ML-r2SCAN with HSE06 band edges gives ZnO(10-10) contacted by Tm (remark: this method failed a lab check; 4f levels left out) an electron barrier height of -0.14 eV.

ML-r2SCAN with HSE06 band edges predicts that AlN(10-10) contacted by Cu2Sb (remark: this method failed a lab check) has an electron barrier height of 2.84 eV.

ML-r2SCAN with HSE06 band edges gives Zr5Pb3 on ZnS(001) (remark: this method failed a lab check) an electron barrier height of 0.90 eV.

ML-r2SCAN with HSE06 band edges predicts that NbO on Si(001) (remark: this method failed a lab check) has an electron barrier height of 0.44 eV.

ML-r2SCAN with HSE06 band edges predicts that Co2Si on AlN(000-1) (remark: this method failed a lab check) has an electron barrier height of 2.87 eV.

ML-r2SCAN with HSE06 band edges predicts that Zn on SiGe(001) (remark: this method failed a lab check) has an electron barrier height of 0.77 eV.

ML-r2SCAN with HSE06 band edges predicts that β-Ga2O3(001) contacted by BaSi (remark: this method failed a lab check) has an electron barrier height of -0.12 eV.

ML-r2SCAN with HSE06 band edges gives Ge(111) contacted by GdSi2 (remark: this method failed a lab check; 4f levels left out) an electron barrier height of 0.43 eV.

ML-r2SCAN with HSE06 band edges predicts that YB12 on InGaAs2(001) (remark: this method failed a lab check) has an electron barrier height of -0.17 eV.

ML-r2SCAN with HSE06 band edges gives Ta5B6 on GaP(110) (remark: this method failed a lab check) an electron barrier height of 1.12 eV.

ML-r2SCAN with HSE06 band edges predicts that 4H-SiC(0001) contacted by NiP (remark: this method failed a lab check) has an electron barrier height of 1.20 eV.

ML-r2SCAN with HSE06 band edges predicts that GaN(000-1) contacted by IrTe2 (remark: this method failed a lab check) has an electron barrier height of 2.31 eV.

ML-r2SCAN with HSE06 band edges gives GaN(000-1) contacted by MoNi4 (remark: this method failed a lab check) an electron barrier height of 1.24 eV.

ML-r2SCAN with HSE06 band edges predicts that GaN(10-10) contacted by PtCoO2 (remark: this method failed a lab check) has an electron barrier height of 1.47 eV.

ML-r2SCAN with HSE06 band edges predicts that VB on Si(001) (remark: this method failed a lab check) has an electron barrier height of 0.51 eV.

ML-r2SCAN with HSE06 band edges gives AlGaN2(0001) contacted by Ru (remark: this method failed a lab check) an electron barrier height of 2.55 eV.

ML-r2SCAN with HSE06 band edges predicts that 6H-SiC(000-1) contacted by K (remark: this method failed a lab check) has an electron barrier height of 2.93 eV.

ML-r2SCAN with HSE06 band edges predicts that GaN(000-1) contacted by Na (remark: this method failed a lab check) has an electron barrier height of 2.33 eV.

ML-r2SCAN with HSE06 band edges gives c-BN(001) contacted by ScCu2Ga (remark: this method failed a lab check) an electron barrier height of 3.11 eV.

ML-r2SCAN with HSE06 band edges predicts that BP(001) contacted by YSn3 (remark: this method failed a lab check) has an electron barrier height of 0.87 eV.

ML-r2SCAN with HSE06 band edges gives Ge(001) contacted by Zr3Si2 (remark: this method failed a lab check) an electron barrier height of 0.47 eV.

ML-r2SCAN with HSE06 band edges predicts that Si(001) contacted by ZrBi (remark: this method failed a lab check) has an electron barrier height of 0.24 eV.

ML-r2SCAN with HSE06 band edges gives YIr on InP(001) (remark: this method failed a lab check) an electron barrier height of 0.08 eV.

ML-r2SCAN with HSE06 band edges predicts that β-Ga2O3(100) contacted by MnCoSi (remark: this method failed a lab check) has an electron barrier height of 0.30 eV.